Estimated by a model fitted to DFT

With ML-estimated HSE06 hybrid DFT, we obtain for a complex of a Hf dopant on an In site and vanadium at an interstitial site in bixbyite In<sub>2</sub>O<sub>3</sub> a binding energy (positive if they attract) (Hf_In(+1) + vanadium_i(+2) → Hf_In–vanadium_i(+3)) of -0.76 eV.
With ML-HSE06 hybrid DFT, we obtain for a complex of a Be dopant on a Hf site and a C dopant on an O site (BeHf–CO) in baddeleyite-type HfO<sub>2</sub> a binding energy (positive if they attract) (Be_Hf(-2) + C_O(+4) → Be_Hf–C_O(+2)) of 4.79 eV.
Calculations on C on O's site next to Cu on Ga's site in β-Ga2O3 (space group C2/m) with ML-predicted HSE06 hybrid DFT yield a binding energy (positive if they attract) (C_O(+3) + Cu_Ga(-1) → C_O–Cu_Ga(+2)) of 3.95 eV.
With estimated r2SCAN meta-GGA, we obtain for Cr hopping between interstitial positions in ordered Si<sub>0.5</sub>Ge<sub>0.5</sub> (space group No. 216) (ordered zinc-blende, q=0) a migration barrier of 0.78 eV.
Calculations on a complex of a C dopant on an Y site and a Hf dopant on an Y site (CY–HfY) in cubic Y<sub>2</sub>O<sub>3</sub> with estimated HSE06 hybrid DFT (remark: shallow levels aren't counted) yield a transition level above valence band (0/-2) of 4.4 eV.
Calculations on a complex of a Br dopant on a Te site and a Sn dopant on a Cd site (BrTe–SnCd) in sphalerite-type CdTe with ML-predicted HSE06 hybrid DFT yield a binding energy (positive if they attract) (Fermi level at the valence band's top) of -0.7 eV.
Calculations on Sn on Si's site next to a vacancy of C in 4H-SiC (space group P63mc) with estimated HSE06 hybrid DFT yield a binding energy (positive if they attract) (Sn_Si(0) + v_C(-1) → Sn_Si–v_C(-1)) of 1.79 eV.
Calculations on a complex of a Sc dopant on an Al site and a Si dopant on an Al site (ScAl–SiAl) in theta-Al<sub>2</sub>O<sub>3</sub> (space group No. 12) with ML-estimated HSE06 hybrid DFT yield a binding energy (positive if they attract) (Sc_Al(0) + Si_Al(+1) → Sc_Al–Si_Al(+1)) of 0.08 eV.